Machine-learning estimates, not calculations

| Crystal | System | Method | Remark | Result |
|---|---|---|---|---|
| polar orthorhombic HfO2 | Re on Hf's site next to Si on Hf's site | ML-estimated HSE06 | shallow levels aren't counted | position of the 0/-1 level above the VBM 4.6 eV |
| 4H-SiC | 1NN complex of Mn substituting for Si with an extra F atom between lattice sites | ML-predicted HSE06 | - | binding energy at E_F = the valence band's top 0.61 eV |
| θ-Al2O3 | Ta interstitial with charge +3 | estimated HSE06 | - | migration barrier 1.73 eV |